Estimated by a model fitted to DFT

Crystal  Symmetry  Case  Theory  Remark  Result
m-HfO2  -  Zr at the Hf position complexed with Nb at the Hf position  estimated hybrid DFT (HSE06)  shallow levels aren't counted  trap level Et − Ev (0/-) 4.5 eV
θ-Al2O3  C2/m  Ba on Al's site next to Cl on O's site  estimated hybrid DFT (HSE06)  -  binding energy Eb (energy cost of separating the pair) for neutral pair from neutral constituents 6.12 eV
4H-SiC  -  interstitial N atom complexed with an interstitial F atom  ML-estimated hybrid DFT (HSE06)  shallow levels aren't counted  trap level Et − Ev (+/0) 0.92 eV
hexagonal La2O3  P-3m1, no. 164  Si at the La position complexed with Mn at the La position  surrogate hybrid DFT (HSE06)  -  binding energy Eb (energy cost of separating the pair) for Fermi level at the conduction band minimum 0.27 eV
Si  Fd-3m, no. 227  Se–vacancy pair moving on the Si sublattice, diamond-cubic, q=-2  ML-DFT (r2SCAN)  -  migration barrier 1.74 eV
wurtzite GaN  P63mc, no. 186  Ti at the Ga position complexed with Cd at the Ga position  ML-hybrid DFT (HSE06)  -  binding energy Eb (energy cost of separating the pair) for neutral pair from neutral constituents 3.05 eV
monoclinic ZrO2  P21/c, no. 14  interstitial Li atom complexed with Fe at the Zr position  estimated hybrid DFT (HSE06)  shallow levels aren't counted  trap level Et − Ev (0/-) 2.98 eV
C  Fd-3m, no. 227  interstitial Cu atom complexed with a substitutional S dopant  ML-estimated hybrid DFT (HSE06)  -  binding energy Eb (energy cost of separating the pair) for Fermi level at the valence band maximum -2.4 eV